Surrogate-model predictions

Formula & Method & Remark & Interface separation energy [J m⁻²] \\
\hline
I41md NbAs(101) on P-6m2 MoP(10-10) & ML-estimated r2SCAN+rVV10 & - & 2.37 \\
LaPd$_3$(100)/WC(10$\bar{1}$1) & ML-estimated r2SCAN+rVV10 & - & 3.7 \\
Nb$_3$Sn(111)/hexagonal ZnS(10$\bar{1}$0) [4H polytype] & ML-estimated r2SCAN+rVV10 & this method failed a lab check: work of separation & 2.1 \\
Nb$_4$O$_5$(201)/CaF$_2$(111) & ML-estimated r2SCAN+rVV10 & this method failed a lab check: work of separation & 0.83 \\
Cmce CoGe2(110) on Fm-3m Rh(111) & ML-estimated r2SCAN+rVV10 & - & 3.96 \\
In(101)/BaWO$_4$(001) & ML-estimated r2SCAN+rVV10 & this method failed a lab check: work of separation & 0.39 \\
Sn(110)/ScS(100) & ML-estimated r2SCAN+rVV10 & - & 0.95 \\
TbHg(110)/CoB(110) & ML-estimated r2SCAN+rVV10 & - & 3.37 \\
Mo$_2$GaC(0001)/LaPt$_2$(111) & ML-estimated r2SCAN+rVV10 & - & 3.4 \\
Bi$_2$GeTe$_4$(0001)/CaWO$_4$(001) & ML-estimated r2SCAN+rVV10 & - & 0.26 \\
LaH$_2$(111)/Mo$_2$C(101) & ML-estimated r2SCAN+rVV10 & - & 2.56 \\
tetragonal BaTiO$_3$(100)/GaSb(100) & ML-estimated r2SCAN+rVV10 & - & 0.86 \\
Fe$_3$C(010)/PdHg(101) & ML-estimated r2SCAN+rVV10 & - & 3.09 \\
Fe(100)/IrSi(011) & ML-estimated r2SCAN+rVV10 & - & 3.58 \\
Ga$_2$Te$_5$(121)/MgO(100) & ML-estimated r2SCAN+rVV10 & - & 0.46 \\
P63/mmc Ti2GaN(0001) on P42/mnm CoGa3(001) & ML-estimated r2SCAN+rVV10 & - & 4.06 \\